Estimated by a model fitted to DFT

Task: estimate the surrogate hybrid DFT (HSE06) result for interstitial Mg diffusion in diamond-cubic elemental silicon (#227) (charge state 0).
Answer: migration barrier 1.31 eV

Q: What does ML-hybrid DFT (HSE06) give for diffusion of Hf-site Re via Hf vacancies in monoclinic hafnium dioxide (#14) (charge state -1)?
A: The migration barrier is 3.5 eV.